Properties predicted by machine learning for possibly hypothetical materials

At the ML-DFT-r2SCAN level, Ti at infinite dilution in Ru (space group P63/mmc) shows a solution enthalpy referenced to the pure solute element of -1.1 eV.

According to ML-r²SCAN+rVV10 with HSE06 band edges, the cubic InAs(110)/rhombohedral RbLaSe2(10-14) interface has a valence band discontinuity ΔE_v (positive if higher in InAs) of 1.0 eV.

According to ML-DFT-HSE06, N(S) in Ca2GeSe2S2 (space group Ama2) (remark: further charges may be stable) has a trap level E_t − E_v (0/-1) of 0.8 eV.

According to ML-DFT-r2SCAN, TiN (space group Fm-3m) has an electron-phonon resistivity at 300 K of 17 μΩ cm.